* trigonal Sb$_{2}$Te(0001) on a monoclinic La$_{2}$Si$_{2}$O$_{7}$(100) substrate: ML-r2SCAN+rVV10 with HSE06 band edges (remark: this method failed a lab check) electron barrier height 4.6 eV